Estimated by a model fitted to DFT

At the ML-r2SCAN+rVV10 level, Pnnm RuSb2(110) on P-3m1 ZrS2(0001) shows a work of separation of 0.39 J/m².
At the ML-r2SCAN+rVV10 level, a cubic Ir(110)/tetragonal Hf2Ge(101) junction shows a work of separation of 5.07 J/m².
According to ML-r2SCAN+rVV10, LiTaO3(11−20) with a Rh(111) overlayer (remark: this method failed a lab check: a work of adhesion's change between two substrates) has a work of separation of 1.34 J/m².
According to ML-r2SCAN+rVV10, a cubic SrMg(100)/cubic ZrRh3(100) junction has a work of separation of 3.33 J/m².
At the ML-r2SCAN+rVV10 level, a hexagonal Ti3Se4(10-10)/tetragonal Pt2Si(112) junction shows a work of separation of 1.8 J/m².
At the ML-r2SCAN+rVV10 level, Im-3m W(100) on Pnma SrNbO3(101) shows a work of separation of 3.15 J/m².
According to ML-r2SCAN+rVV10, a cubic TiW(100) [bcc (100)]/cubic Co2MnAl(100) junction has a work of separation of 4.57 J/m².
At the ML-r2SCAN+rVV10 level, an orthorhombic Ru5Si3(100)/rhombohedral RbTmO2(10-14) junction (remark: this method failed a lab check: work of separation) shows a work of separation of 1.55 J/m².
According to ML-r2SCAN+rVV10, an orthorhombic AuSn4(110)/cubic ThRh3(100) junction has a work of separation of 3.89 J/m².
According to ML-r2SCAN+rVV10, an orthorhombic Pd3S(001)/tetragonal CoSn2(110) junction has a work of separation of 2.47 J/m².
According to ML-r2SCAN+rVV10, Cmc21 Bi2GeO5(110) on Aem2 Bi2TeO5(100) has a work of separation of 0.39 J/m².
At the ML-r2SCAN+rVV10 level, a tetragonal SrNb4O6(001)/cubic V(110) junction shows a work of separation of 2.2 J/m².
At the ML-r2SCAN+rVV10 level, a hexagonal NbB2(0001)/orthorhombic Al4CO4(110) junction (remark: this method failed a lab check: work of separation) shows a work of separation of 1.51 J/m².
At the ML-r2SCAN+rVV10 level, an orthorhombic Ta5B6(111)/cubic NaCl(110) junction (remark: this method failed a lab check: work of separation) shows a work of separation of 0.65 J/m².
At the ML-r2SCAN+rVV10 level, P-3m1 TiSe2(0001) on P63/mmc Ti2GaN(10-10) shows a work of separation of 0.98 J/m².
According to ML-r2SCAN+rVV10, a tetragonal TiAlN2(110) [rock salt (100)]/orthorhombic PdP2O6(010) junction (remark: this method failed a lab check: work of separation) has a work of separation of 1.89 J/m².